Learned estimates of DFT results for possibly hypothetical materials (not first-principles results).

[ML-r2SCAN+rVV10] Ni3AgAs3 (space group No. 12): current spin polarisation P = 18 %